Values estimated by a neural network for materials that may not exist:

| crystal | symmetry | case | theory | remark | result |
|---|---|---|---|---|---|
| glassy La–Mg–O–N (25 at.% La, 24 at.% Mg, 30.1 at.% O and 20.9 at.% N) | - | - | ML-r²SCAN+rVV10 | a learned potential made the glass | energy of formation -2.28 eV/atom |
| Ca2Au3 | P-4m2 | (113) facet | ML-r2SCAN meta-GGA | - | surface energy γ 0.74 J/m^2 |
| MnTe(11-20) (P63/mmc)/InAs(111)A (F-43m) stack, coincidence cell 3 | - | - | ML-r²SCAN+rVV10 with HSE06 band edges | - | VBM of MnTe relative to InAs 0.30 eV |
| In2SnN2 | P63/mmc | (11-20) facet | ML-r2SCAN meta-GGA | - | E_vac − E_F 4.20 eV |
| K2Se(110) (Fm-3m)/ScAlO3(001) (Pnma) stack | - | - | ML-r²SCAN+rVV10 with HSE06 band edges | - | VBM of K2Se relative to ScAlO3 1.42 eV |
| ZnS(110) (F-43m)/ZrS2(0001) (P-3m1) stack | - | - | ML-r²SCAN+rVV10 with HSE06 band edges | - | VBM of ZnS relative to ZrS2 0.27 eV |
| antifluorite-type Na2O(110)/Bi(0001) interface | - | - | ML-r²SCAN+rVV10 with HSE06 band edges | - | n-SBH 1.19 eV |
| ordered GaTe0.5S0.5 | P63mc | (11-20) facet | ML-r²SCAN+rVV10 | - | surface energy γ 0.64 J/m^2 |
| IrSi contact on 6H-SiC(000-1) | - | - | ML-r²SCAN with HSE06 band edges | this method failed a lab check | n-SBH 1.35 eV |
| In7P5Te3 | R3m | - | ML-HSE06 hybrid DFT | - | estimated energy band gap 0.70 eV |
| Mn2Sc2O7 | Fd-3m | (111) facet | ML-r2SCAN meta-GGA | - | surface energy γ 1.48 J/m^2 |
| matlockite-type LaOBr(001)/Os(0001) interface | - | - | ML-r²SCAN+rVV10 | this method failed a lab check | work of separation 0.48 J/m^2 |